Machine-learning estimates, not calculations

Formula	Theory	Remark	Work of separation [J/m²]
film of Pd7Se4 (010) [P2_12_12] on SrSb2O6 (10-11) [P-31m]	ML-estimated r2SCAN+rVV10	this method failed a lab check: work of separation	0.93
film of Tb (0001) [P6_3/mmc] on VTc (110) [Pm-3m]	ML-estimated r2SCAN+rVV10	-	3.58
film of Co (110) [Fm-3m] on MoO2 (100) [P2_1/c]	ML-estimated r2SCAN+rVV10	-	2.14
film of LaSn3 (111) [Pm-3m] on ZnCr2O4 (111) [Fd-3m]	ML-estimated r2SCAN+rVV10	this method failed a lab check: work of separation	1.42